Values estimated by a neural network for possibly hypothetical materials

ML-r²SCAN+rVV10 run on monoclinic CsRbIn8Au4I4 (space group #12) finished: energy of formation = -0.5 eV per atom
ML-r²SCAN+U run on KO3 (space group C2/m) finished: energy of formation = -0.8 eV per atom
ML-r2SCAN meta-GGA run on orthorhombic DyCr2Si2C (space group #58) finished: energy of formation = -0.5 eV per atom
ML-r²SCAN+rVV10 run on tetragonal In15GaN16 (space group #111) finished: energy of formation = -0.1 eV per atom
ML-r2SCAN meta-GGA run on tetragonal GeRuO4 (space group #131) finished: energy of formation = -1.4 eV per atom
ML-r²SCAN+U run on triclinic Ho2Cu(SO4)2(IrO3)2 (space group #2) finished: energy of formation = -1.9 eV per atom
ML-r²SCAN+U run on tetragonal Sr9LaNi5O20 (space group #79) finished: energy of formation = -2.3 eV per atom
ML-r2SCAN meta-GGA run on NaPu4Ga7S12 (space group Pnnm) finished: energy of formation = -1.3 eV per atom